Surrogate-model predictions

fluorite CaF2, Zr at a site normally held by Ca as a nearest neighbour of a single F vacancy | ML-predicted HSE06 (remark: shallow levels aren't counted) | +3/+2 thermodynamic level (from VBM): 5.92 eV
β-Ga2O3 (space group C2/m), Mo-on-Ga substitution as a nearest neighbour of the V_O defect | estimated HSE06 | binding energy of the pair in charge state +3: -0.64 eV